Surrogate-model predictions

{"compound": "SiO2(001) [I-42d] covered by hexagonal VP(10-10)", "method": "surrogate r2SCAN+rVV10", "remark": "this method failed a lab check: work of separation", "W_sep [J/m²]": 1.46}
{"compound": "Pnma Ir2Si(001) on I4/mmm In(001)", "method": "surrogate r2SCAN+rVV10", "W_sep [J/m²]": 2.58}
{"compound": "hexagonal YGa2(10-11) covered by tetragonal Zr3Te(101)", "method": "surrogate r2SCAN+rVV10", "W_sep [J/m²]": 2.29}
{"compound": "tetragonal CuGaTe2(103) covered by rhombohedral Ti5Al2C3(0001)", "method": "surrogate r2SCAN+rVV10", "remark": "this method failed a lab check: work of separation", "W_sep [J/m²]": 2.85}
{"compound": "trigonal Ag2F(01-11) covered by tetragonal V3B2(100)", "method": "surrogate r2SCAN+rVV10", "W_sep [J/m²]": 2.98}
{"compound": "trigonal Nd2O2S(0001) covered by tetragonal YB4(100)", "method": "surrogate r2SCAN+rVV10", "remark": "this method failed a lab check: work of separation", "W_sep [J/m²]": 1.84}
{"compound": "Pm-3m ZrIr3(111) on P-62m Pt2Ge(11-21)", "method": "surrogate r2SCAN+rVV10", "W_sep [J/m²]": 4}
{"compound": "bcc Na(110) covered by monoclinic TaSe3(10-1)", "method": "surrogate r2SCAN+rVV10", "W_sep [J/m²]": 1.14}
{"compound": "half-Heusler ThNiSn(100) covered by bcc Li(110)", "method": "surrogate r2SCAN+rVV10", "remark": "this method failed a lab check: work of separation", "W_sep [J/m²]": 1.39}
{"compound": "orthorhombic TiGe2(111) covered by hexagonal Cd(0001)", "method": "surrogate r2SCAN+rVV10", "W_sep [J/m²]": 1.03}
{"compound": "rock-salt LiI(110) covered by trigonal Zr5Te6(11-20)", "method": "surrogate r2SCAN+rVV10", "remark": "this method failed a lab check: work of separation", "W_sep [J/m²]": 0.43}
{"compound": "Ga(010) on Ni2Si(210) (Co2Si structure)", "method": "surrogate r2SCAN+rVV10", "remark": "this method has passed no lab check, and failed one on pairs that react", "W_sep [J/m²]": 2.66}